* crystalline V3Pb on amorphous HfO2: ML-DFT-r2SCAN (remark: a learned potential made the glass) unrelaxed work of separation 2.2 J/m²